About these data: all values are estimated by a machine-learned model of the named method and are neither calculated nor measured. Some random noise has been added.

For the segregation energy per atom (most stable interface position minus a position inside the semiconductor) for a single Fe interstitial at the interface between Mg and Si(110) (remark: an idealized interface), the surrogate r2SCAN meta-GGA value is about -1.25 eV.
In surrogate r2SCAN meta-GGA, the interfacial dopant segregation energy associated with interstitial Cr at the interface of YPd3 (relaxed from COD 1522384) on Si(100) (remark: an idealized interface) is -1.54 eV.
With exchange and correlation described by surrogate r2SCAN meta-GGA, the interfacial dopant segregation energy for the Ni2Si/Ge(100) interface with a single Ni interstitial (remark: an idealized interface) is -1.4 eV.
At the surrogate r2SCAN meta-GGA level, the interface segregation energy for the Hf interstitial at the buried interface of BeAu-covered Si(111) (remark: an idealized interface) is -2.0 eV.
The bulk-to-interface segregation energy for a single Cr interstitial placed at the PtZn-on-Si(100) interface (remark: an idealized interface), according to surrogate r2SCAN meta-GGA, is -1.7 eV.
If you need the minimum segregation energy (interface minus semiconductor interior, at the most favourable site) for the Hf interstitial at the Er5Si3/Ge(111) interface (remark: an idealized interface), surrogate r2SCAN meta-GGA gives about -2.62 eV.
For one Ta atom in an interstitial position at the buried interface of BaSi6-covered Si(100) (remark: an idealized interface), the surrogate r2SCAN meta-GGA segregation energy (minimum dopant energy over interface sites minus its energy within the semiconductor) is -1.1 eV.
In the surrogate r2SCAN meta-GGA description of an interface between Au and Si(110) containing interstitial Al (remark: an idealized interface), the segregation energy per atom (most stable interface position minus a position inside the semiconductor) is -3.7 eV.
The entry for an extra Pt atom between lattice sites at the plane of contact between TiNi2Ga and Si(111) (remark: an idealized interface) records the surrogate r2SCAN meta-GGA segregation energy (negative when the best interface site is more stable than a site inside the semiconductor) as about -1.4 eV.
Density functional theory with surrogate r2SCAN meta-GGA puts the best-site segregation energy for Nb at an interstitial site at the SiGe(100) face beneath a layer of HfGe (remark: an idealized interface) at -1.8 eV.
